## platinum (001)/scandium nitride (001) interface
ML-r2SCAN+rVV10 with HSE06 band edges results
electron Schottky barrier: 0.14 eV

## osmium (0001)/lanthanum phosphate (001) interface
ML-r2SCAN+rVV10 with HSE06 band edges results
electron Schottky barrier: 3.53 eV

## CuAu (101)/magnesium fluoride (101) interface
ML-r2SCAN+rVV10 with HSE06 band edges results
electron Schottky barrier: 3.60 eV

## hafnium (0001)/zinc blende-structured silicon carbide (110) interface
ML-r2SCAN+rVV10 with HSE06 band edges results
electron Schottky barrier: 0.51 eV